* Ag3NaS2 (space group R32, No. 155): ML-r2SCAN hole effective mass in the ab plane 1.15 m0
* Sc4In2Se (space group I4_1/amd, No. 141): ML-r2SCAN E 100 GPa